Estimates, from a fitted model

Columns: ML-estimated elastic constant C44 [GPa]; ML-estimated heat of formation [eV/atom]; ML-estimated Debye characteristic temperature [K]
AgGe2H5, 10 0.18 236
V2Er, 20 0.01 206
Ir0.9C0.1, 180 0.05 359
Al0.5Sc0.5N (space group P63mc, hexagonal), 120 -1.8 733
Ti0.75V0.25, 40 -0.01 284
Ta0.95W0.05, 80 -0.01 265
AlCoFe (space group Fm-3m, cubic), 110 -0.34 491
Sb0.1Kr0.9, 3.8 -0.47 85.6